According to ML-HSE06 + SOC, the interface of HgMgTe (Hg content 62.5%) with Zn0.0625Cd0.5625Mg0.375Te (substrate: CdTe(001)) (remark: this method failed a lab check) has a valence band step from Zn0.0625Cd0.5625Mg0.375Te to Hg0.625Mg0.375Te of 0.32 eV.